Surrogate-model predictions

1. I4/mmm NbPd3(101) on Fm-3m Pt(111): ML-r2SCAN+rVV10 work of separation 5.36 J m-2
2. Fe4N(100) (Pm-3m)/Ti6O(0001) (P-31c): ML-r2SCAN+rVV10 work of separation 4.73 J m-2
3. TaN(100) (Fm-3m)/CoO(100) (Fm-3m): ML-r2SCAN+rVV10 (remark: this method failed a lab check: work of separation) work of separation 2.27 J m-2
4. LuIr2(110) (Fd-3m)/AgCl(110) (Fm-3m): ML-r2SCAN+rVV10 (remark: this method failed a lab check: work of separation) work of separation 2.22 J m-2